Surrogate-model predictions

At the estimated r2SCAN+rVV10 level, Pm-3m CoGa(111) on Pnma NiSi(001) shows a work of separation W_sep of 4.01 J m⁻².
At the estimated r2SCAN+rVV10 level, cubic Cu3Au(110)/cubic LiBr(100) (remark: this method failed a lab check: work of separation) shows a work of separation W_sep of 0.53 J m⁻².